Estimated by a model fitted to DFT

ML-estimated r²SCAN+rVV10 predicts that Pm3̄m Ti₃InN (110) on an Ia3̄ La₂O₃ (110) substrate (remark: this method failed a lab check: work of separation) has a work of interfacial separation of 2.6 J/m^2. ML-estimated r²SCAN+rVV10 predicts that P2₁3 RhSi (100) on a F4̄3m ThNiSn (100) substrate (remark: this method failed a lab check: work of separation) has a work of interfacial separation of 3 J/m^2. ML-estimated r²SCAN+rVV10 predicts that I4/mmm VNi₃ (001) on a R3̄c Al₂O₃ (011̄2) substrate (remark: this method failed a lab check: work of separation) has a work of interfacial separation of 2.9 J/m^2. ML-estimated r²SCAN+rVV10 predicts that P63/mcm Ti5Si3(10-11) on R3m NiS(11-20) has a work of interfacial separation of 3.7 J/m^2. ML-estimated r²SCAN+rVV10 predicts that P6/mmm CoSn (0001) on a Fd3̄m HfMo₂ (111) substrate has a work of interfacial separation of 5 J/m^2. ML-estimated r²SCAN+rVV10 predicts that Pnma HfSi (210) on a P4/nmm Ba₂OTe (001) substrate (remark: this method failed a lab check: work of separation) has a work of interfacial separation of 0.9 J/m^2. ML-estimated r²SCAN+rVV10 predicts that I4/mmm Gd₂BiO₂ (103) on a Pm3̄m PdCu₃ (100) substrate has a work of interfacial separation of 1.7 J/m^2. ML-estimated r²SCAN+rVV10 predicts that P6/mmm MgB₂ (101̄1) on a Pnnm PtGe₂ (110) substrate has a work of interfacial separation of 2.3 J/m^2. ML-estimated r²SCAN+rVV10 predicts that P63mc BeO(10-10) on I-42m Ag2ZnSnS4(110) has a work of interfacial separation of 0.4 J/m^2. ML-estimated r²SCAN+rVV10 gives Pnma NiSi(001) on R3m GeTe(11-20) (remark: this method failed a lab check: work of separation) a work of interfacial separation of 1.4 J/m^2. ML-estimated r²SCAN+rVV10 gives P6̄m2 MoC (112̄0) on a R3̄ Mo₃Te₄ (011̄2) substrate a work of interfacial separation of 1.7 J/m^2. ML-estimated r²SCAN+rVV10 predicts that Fd3̄m LiZn (111) on a Fm3̄m La (111) substrate has a work of interfacial separation of 1.5 J/m^2. ML-estimated r²SCAN+rVV10 predicts that P6/mmm SrPd5(10-10) on P4/nmm NaMgAs(101) (remark: this method failed a lab check: work of separation) has a work of interfacial separation of 1.7 J/m^2. ML-estimated r²SCAN+rVV10 gives Cmc2₁ WP₂ (010) on a P3̄m1 SnSe₂ (0001) substrate (remark: this method failed a lab check: work of separation) a work of interfacial separation of 0.2 J/m^2. ML-estimated r²SCAN+rVV10 gives F-43m InP(110) on C2221 Y3TaO7(100) a work of interfacial separation of 0.9 J/m^2. ML-estimated r²SCAN+rVV10 predicts that P4/nmm InBi (102) on a P6₃/mmc Tc (101̄1) substrate has a work of interfacial separation of 2.5 J/m^2. ML-estimated r²SCAN+rVV10 gives Pm3̄n W (100) on a Fd3̄m Bi₂Ir₂O₇ (100) substrate a work of interfacial separation of 4.7 J/m^2. ML-estimated r²SCAN+rVV10 predicts that Pm3̄m Ca₃PN (110) on a P2/c MgWO₄ (010) substrate has a work of interfacial separation of 0.7 J/m^2. ML-estimated r²SCAN+rVV10 predicts that I4̄2d ZnGeP₂ (110) on a Fm3̄m CaF₂ (110) substrate has a work of interfacial separation of 0.7 J/m^2. ML-estimated r²SCAN+rVV10 gives P3̄m1 ZrTe₂ (0001) on a Pmn2₁ AgCd₂GaS₄ (100) substrate (remark: this method failed a lab check: work of separation) a work of interfacial separation of 0.3 J/m^2. ML-estimated r²SCAN+rVV10 predicts that Fm3̄m Rh (100) on a Fm3̄m TiC (100) substrate has a work of interfacial separation of 3.7 J/m^2. ML-estimated r²SCAN+rVV10 predicts that C2/c GdNbO4(010) on I222 Ag2BaSnSe4(001) has a work of interfacial separation of 0.5 J/m^2. ML-estimated r²SCAN+rVV10 gives Fm3̄m YP (100) on an I4̄2m Cu₂CdSnS₄ (001) substrate (remark: this method failed a lab check: work of separation) a work of interfacial separation of 1.1 J/m^2. ML-estimated r²SCAN+rVV10 gives Cmcm HfSi₂ (021) on a P6̄2m TaN (101̄1) substrate a work of interfacial separation of 2.7 J/m^2.